ML estimates:

Ag$_{4}$ZrLaBa (P-3) / ML-r²SCAN / estimated band gap: 0.0 eV
film of B2 HoRh(111) on rhombohedral Al$_{2}$O$_{3}$(01-12) / ML-r2SCAN+rVV10 with HSE06 band edges (remark: this method failed a lab check; 4f levels left out) / electron barrier: 3.6 eV
Ba$_{2}$CaTe$_{7}$Au$_{5}$F (C2/c) / ML-r2SCAN+rVV10 / shear modulus: 15 GPa
Mg13Ti5O12N6 (C2/m) / ML-r²SCAN / estimated band gap: 0.0 eV
Zn$_{3}$SnTe$_{4}$ (I-42m) / ML-r2SCAN+rVV10 / electron effective mass: 0.4 m_e
ZrNpSr$_{2}$O$_{6}$ (C2/m) / ML-r²SCAN / hole mass: 19 m_e
Rh$_{2}$Ru$_{2}$CrAl$_{3}$(210) surface (P4/m) / ML-r²SCAN / surface energy: 2.6 J/m2
amorphous Te10Si83S7 / ML-r²SCAN (remark: a learned potential made the glass) / static dielectric constant: 14